InP/Hg₀.₀₆₂₅Zn₀.₉₃₇₅Se₀.₈₇₅Te₀.₁₂₅ interface on a (001) InP substrate
functional: ML-HSE06 with spin–orbit coupling
remark: this method failed a lab check
ΔE_c (second layer relative to the first layer): 0.22 eV

In₀.₈₇₅Ga₀.₁₂₅As/InAs₀.₃₇₅P₀.₆₂₅ interface on a (110) In₀.₇₅Ga₀.₂₅As substrate
functional: ML-HSE06 with spin–orbit coupling
remark: this method failed a lab check
ΔE_c (second layer relative to the first layer): 0.24 eV

In₀.₃₁₂₅Ga₀.₆₈₇₅As₀.₇₅P₀.₂₅/GaAs interface on a (110) GaAs substrate
functional: ML-HSE06 with spin–orbit coupling
remark: this method failed a lab check
ΔE_c (second layer relative to the first layer): 0.10 eV

In₀.₅₆₂₅Ga₀.₄₃₇₅As/GaAs₀.₇₅P₀.₂₅ interface on a (110) AlAs substrate
functional: ML-HSE06 with spin–orbit coupling
remark: this method failed a lab check
ΔE_c (second layer relative to the first layer): 0.38 eV